Machine-learning estimates, not calculations

With surrogate hybrid DFT (HSE06), we obtain for Ag replacing Hf next to La replacing Hf in Hf1 O2 (Pca2$_1$) (remark: shallow levels aren't counted) a (2-/-) thermodynamic transition level above the valence band edge of 1.25 eV.